Estimated by a model fitted to DFT

| Crystal | Method | Remark | Work of separation [J/m²] |
|---|---|---|---|
| SrAg₅ (0001) (P6/mmm)/ThN (111) (Fm-3m) junction | ML-r2SCAN+rVV10 | - | 2.4 |
| RuB₂ (110) (Pmmn)/Ca (100) (Fm-3m) junction | ML-r2SCAN+rVV10 | - | 2.6 |
| Ta₂N (0001) (P-31m)/Cs₂HgO₂ (001) (I4/mmm) junction | ML-r2SCAN+rVV10 | this method failed a lab check: work of separation | 0.9 |
| TiSi (110) (Pnma)/SrF₂ (110) (Fm-3m) junction | ML-r2SCAN+rVV10 | this method failed a lab check: work of separation | 0.9 |